Surrogate-model predictions

[ML-predicted hybrid DFT (HSE06)] h-BN (P63/mmc), W on B's site next to interstitial H: pairing energy (W_B (q = 0) + H_i (q = -1) ⇌ (W_B–H_i) (q = -1), positive if bound) = 1.52 eV
[ML-estimated hybrid DFT (HSE06)] wurtzite GaN (P63mc), Sc on Ga's site next to Zr on Ga's site: pairing energy (Sc_Ga (q = 0) + Zr_Ga (q = +1) ⇌ (Sc_Ga–Zr_Ga) (q = +1), positive if bound) = 0.09 eV